Estimates, from a fitted model

ML-estimated lattice constant a [Å]:
Na₂V₂CoO₇ (No. 113) is 8.52
Tl₂MnNiF₆ (No. 166) is 6.104
LuIn₂ (No. 194) is 4.762
Sm3Bi4Co3 (I-43d) is 9.03
Tc₂₅Ag₂₁ (No. 167) is 2.957
Ce₀.₈Eu₀.₂O₁.₉₂₅ (No. 225) is 5.956
In₁.₇₂As₀.₂₃₄Ce₀.₀₂₆S₃ (No. 164) is 7.01
LaPd₃O₄ (No. 223) is 5.826
TlBrO₃ (No. 160) is 6.297
YCdSi₄ (No. 216) is 6.187
Li₄SiTe₄ (No. 218) is 8.58
Sm₂ZnGe₂ (No. 127) is 7.06
YbGe2Ir2 (I4/mmm) is 4.068
LaCu₂Ga₂ (No. 129) is 4.253
HoPbAu₀.₉₈W₀.₀₂ (No. 216) is 6.96
Dy₂GaH₆ (No. 225) is 6.45
InAl₇P₈ (No. 216) is 6.279
MoC (No. 187) is 2.858
Y₆NiP₂ (No. 189) is 8.45
InCoPO (No. 129) is 3.800
Y₆TeS₁₂ (No. 148) is 9.96
CeV₆Sn₆ (No. 191) is 5.826
NaDyF₄ (No. 88) is 5.593
FeRe₃O₁₂ (No. 176) is 7.10
K₂MnGaF₇ (No. 152) is 7.38
LiEuO2 (R-3m) is 3.981
BaHoMoO₆ (No. 149) is 5.700
Ba(CoSb)2 (P-3m1) is 4.195
CaHGeAl (No. 156) is 4.111
Cu₅GaP (No. 123) is 3.916
EuHF (No. 129) is 4.119
CaSm₂P₂O₉ (No. 139) is 7.87